# Properties predicted by machine learning for materials that may not exist (not simulated directly)

When Y<sub>2</sub>Ir<sub>2</sub>Ru<sub>3</sub>Rh<sub>3</sub> (P3m1) is calculated with ML-DFT (r2SCAN), the imaginary part of the relative permittivity at 633 nm is 33.2.
When Ta<sub>5</sub>Ti<sub>2</sub>Fe<sub>4</sub>BiSb<sub>4</sub> (I4/mcm) is calculated with ML-DFT (r2SCAN), the imaginary part of the relative permittivity at 633 nm is 21.7.
We ran ML-DFT (r2SCAN) on TaSe<sub>3</sub>Bi<sub>4</sub> (Pmmm) and found that its imaginary part of the relative permittivity at 633 nm is 17.2.
When Sr3Hf7Mg3Al3Ni9 (I-4m2) is calculated with ML-DFT (r2SCAN), the imaginary part of the relative permittivity at 633 nm is 18.9.
When La<sub>3</sub>BNi<sub>2</sub> (Cmmm) is calculated with ML-DFT (r2SCAN), the imaginary part of the relative permittivity at 633 nm is 22.0.
We ran ML-DFT (r2SCAN) on Ti<sub>3</sub>Al<sub>3</sub>CoRh (P2/m) and found that its imaginary part of the relative permittivity at 633 nm is 24.3.
When CaCdGe<sub>2</sub>Se<sub>2</sub> (Cmmm) is calculated with ML-r2SCAN+rVV10, the imaginary part of the relative permittivity at 633 nm is 7.7.
We ran ML-DFT (r2SCAN) on HfZnGaPt<sub>4</sub>W (Pmmm) and found that its imaginary part of the relative permittivity at 633 nm is 21.9.
We ran ML-DFT (r2SCAN) on Pd<sub>2</sub>Ge (Pnma) and found that its imaginary part of the relative permittivity at 633 nm is 21.8.
We ran ML-DFT (r2SCAN) on TiVCAs (P6<sub>3</sub>mc) and found that its imaginary part of the relative permittivity at 633 nm is 19.0.
When La2Y2Ni21 (P1) is calculated with ML-DFT (r2SCAN), the imaginary part of the relative permittivity at 633 nm is 23.0.
We ran ML-DFT (r2SCAN) on Ni3Sn4 (R-3m) and found that its imaginary part of the relative permittivity at 633 nm is 21.1.
We ran ML-DFT (r2SCAN) on ZrCuGaAl (Pmmm) and found that its imaginary part of the relative permittivity at 633 nm is 15.3.
We ran ML-DFT (r2SCAN) on La<sub>2</sub>ScAu<sub>6</sub> (C2/m) and found that its imaginary part of the relative permittivity at 633 nm is 14.6.
We ran ML-DFT (r2SCAN) on Mg3PdAg (Cmcm) and found that its imaginary part of the relative permittivity at 633 nm is 10.5.
When BaNi<sub>2</sub>AlO (P4/mmm) is calculated with ML-DFT (r2SCAN), the imaginary part of the relative permittivity at 633 nm is 12.0.
We ran ML-DFT (r2SCAN) on Sc<sub>3</sub>PdZn<sub>2</sub> (P4/mmm) and found that its imaginary part of the relative permittivity at 633 nm is 12.6.
We ran ML-DFT (r2SCAN) on SmHfYO (P4mm) and found that its imaginary part of the relative permittivity at 633 nm is 14.5.
When PrPt<sub>2</sub>B (P3m1) is calculated with ML-DFT (r2SCAN), the imaginary part of the relative permittivity at 633 nm is 17.5.
When Rh<sub>7</sub>V<sub>2</sub> (P-31m) is calculated with ML-DFT (r2SCAN), the imaginary part of the relative permittivity at 633 nm is 49.5.
When LaHf<sub>2</sub>BH (C2/m) is calculated with ML-DFT (r2SCAN), the imaginary part of the relative permittivity at 633 nm is 16.8.
When ordered Bi<sub>2</sub>Te<sub>0.5</sub>S<sub>0.5</sub> (R3c) is calculated with ML-r2SCAN+rVV10, the imaginary part of the relative permittivity at 633 nm is 31.8.
We ran ML-DFT (r2SCAN) on Sc<sub>6</sub>ZrIn (P4/mmm) and found that its imaginary part of the relative permittivity at 633 nm is 15.3.
When Cr<sub>6</sub>Ag (Immm) is calculated with ML-DFT (r2SCAN), the imaginary part of the relative permittivity at 633 nm is 21.8.